Neural-network predictions for possibly hypothetical materials (not simulated directly):

rhombohedral LiNbO3 (space group No. 161), hydrogen at an interstitial site / ML-r2SCAN with HSE06 band edges (remark: further charges may be stable) / donor level (+1/0) above Ev: 4.4 eV
tetragonal Zn2GaNbN4 (space group No. 82), gallium interstitial / ML-r2SCAN with HSE06 band edges (remark: further charges may be stable) / donor level (+1/0) above Ev: 3.0 eV
stannite Ag2ZnSnS4, zinc on the silver site / ML-HSE06 hybrid DFT (remark: further charges may be stable) / donor level (+1/0) above Ev: 1.3 eV
trigonal CaSr2As2 (space group No. 164), sulfur incorporated on the arsenic sublattice / ML-HSE06 hybrid DFT (remark: further charges may be stable) / donor level (+1/0) above Ev: 1.6 eV
Ba4Sn3O10 (space group I4/mmm), interstitial H / ML-HSE06 hybrid DFT (remark: further charges may be stable) / donor level (+1/0) above Ev: 3.1 eV
tetragonal KTcO4 (space group No. 88), cobalt incorporated on the technetium sublattice / ML-HSE06 hybrid DFT (remark: further charges may be stable) / donor level (+1/0) above Ev: 1.6 eV
orthorhombic Ba3Sr3Ta2CuO16 (space group No. 47), oxygen vacancy / ML-HSE06 hybrid DFT (remark: further charges may be stable) / donor level (+1/0) above Ev: 0.9 eV
cubic YSc3O6 (space group No. 206), zirconium incorporated on the scandium sublattice / ML-HSE06 hybrid DFT (remark: further charges may be stable) / donor level (+1/0) above Ev: 4.9 eV
rhombohedral ScInTe3 (space group No. 160), zirconium incorporated on the scandium sublattice / ML-HSE06 hybrid DFT (remark: further charges may be stable) / donor level (+1/0) above Ev: 0.8 eV
monoclinic MgNiFeGaO5 (space group No. 8), gadolinium incorporated on the nickel sublattice / ML-r2SCAN with HSE06 band edges (remark: further charges may be stable; 4f levels left out) / donor level (+1/0) above Ev: 2.7 eV
Bi2O3 (space group Pccn), Fe on Bi's site / ML-HSE06 hybrid DFT (remark: further charges may be stable) / donor level (+1/0) above Ev: 0.7 eV
hexagonal GaAs (space group No. 186), gallium interstitial / ML-r2SCAN with HSE06 band edges (remark: further charges may be stable) / donor level (+1/0) above Ev: 1.4 eV
monoclinic As2O5 (space group No. 11), oxygen interstitial / ML-HSE06 hybrid DFT (remark: further charges may be stable) / donor level (+1/0) above Ev: 1.8 eV
orthorhombic PdHfO4 (space group No. 65), hafnium vacancy / ML-HSE06 hybrid DFT (remark: further charges may be stable) / donor level (+1/0) above Ev: 0.5 eV
orthorhombic BeGa2SiN4 (space group No. 31), carbon incorporated on the nitrogen sublattice / ML-r2SCAN with HSE06 band edges (remark: further charges may be stable) / donor level (+1/0) above Ev: 0.3 eV
Mg5Cd3C2O12 (space group Cmmm), interstitial Mg / ML-HSE06 hybrid DFT (remark: further charges may be stable) / donor level (+1/0) above Ev: 3.6 eV
tetragonal PbO (space group No. 129), fluorine incorporated on the oxygen sublattice / ML-DD-RSH-CAM (remark: further charges may be stable) / donor level (+1/0) above Ev: 2.4 eV
orthorhombic Sr2Sn (space group No. 62), yttrium incorporated on the strontium sublattice / ML-HSE06 hybrid DFT (remark: further charges may be stable) / donor level (+1/0) above Ev: 0.6 eV
trigonal S (space group No. 152), substitutional chlorine / ML-HSE06 hybrid DFT (remark: further charges may be stable) / donor level (+1/0) above Ev: 0.7 eV
HfO2 (space group Pbca), Nb on Hf's site / ML-HSE06 hybrid DFT (remark: further charges may be stable) / donor level (+1/0) above Ev: 3.7 eV
monoclinic LaNbSe4 (space group No. 15), tungsten incorporated on the niobium sublattice / ML-r2SCAN+rVV10 with HSE06 band edges (remark: further charges may be stable) / donor level (+1/0) above Ev: 1.0 eV
triclinic Sb2S3 (space group No. 2), fluorine incorporated on the sulfur sublattice / ML-r2SCAN+rVV10 with HSE06 band edges (remark: further charges may be stable) / donor level (+1/0) above Ev: 1.4 eV
Ba2CaWN4 (space group Fddd), N vacancy / ML-r2SCAN with HSE06 band edges (remark: further charges may be stable) / donor level (+1/0) above Ev: 2.4 eV
monoclinic Ag4HgGe2S7 (space group No. 9), antimony incorporated on the germanium sublattice / ML-r2SCAN with HSE06 band edges (remark: further charges may be stable) / donor level (+1/0) above Ev: 1.1 eV